Machine-learning estimates, not calculations

Calculations on an interstitial copper atom complexed with an iron-for-carbon substitution in 3C-carborundum (space group F-43m, cubic) with surrogate hybrid DFT (HSE06) (remark: shallow levels aren't counted) yield an E(3+/2+) - E_VBM of 0.17 eV.